Output of a DFT surrogate for possibly hypothetical materials (not simulated directly).

When N(O) in copper scandium oxide (space group P6_3/mmc) is calculated with ML-HSE06 (remark: further charges may be stable), the trap level Et − Ev (0/-) is 0.7 eV.

When hafnium germanate (001) with a platinum(111) overlayer is calculated with ML-r²SCAN+rVV10 (remark: this method failed a lab check), the work of separation per unit area is 1.1 J/m^2.